Machine-learning estimates, not calculations

{"compound": "film of Ca(111) (Fm-3m) on MgGeN2(100) (Pna21)", "method": "ML-estimated r2SCAN+rVV10", "remark": "this method failed a lab check: work of separation", "work of separation [J/m²]": 2.27}
{"compound": "film of Nb5Te4(100) (I4/m) on LaMg3(110) (Fm-3m)", "method": "ML-estimated r2SCAN+rVV10", "work of separation [J/m²]": 0.89}
{"compound": "film of Pb(111) (Fm-3m) on SiC2N4(111) (Pn-3m)", "method": "ML-estimated r2SCAN+rVV10", "remark": "this method failed a lab check: work of separation", "work of separation [J/m²]": 0.66}
{"compound": "film of MoN(10-10) (P63mc) on Rh(100) (Fm-3m)", "method": "ML-estimated r2SCAN+rVV10", "work of separation [J/m²]": 4.07}
{"compound": "film of Sr3V2O8(0001) (R-3m) on GeSb2Te4(0001) (R-3m)", "method": "ML-estimated r2SCAN+rVV10", "work of separation [J/m²]": 0.31}
{"compound": "film of Sr2Ru3O10(100) (C2/m) on Ta(100) (Im-3m)", "method": "ML-estimated r2SCAN+rVV10", "work of separation [J/m²]": 4.01}
{"compound": "P42/mnm CoGa3(111) on P-3m1 BaMg2P2(0001)", "method": "ML-estimated r2SCAN+rVV10", "remark": "this method failed a lab check: work of separation", "work of separation [J/m²]": 1.22}
{"compound": "Pm-3m YMg(110) on Pm-3m FeRh(100)", "method": "ML-estimated r2SCAN+rVV10", "work of separation [J/m²]": 3.41}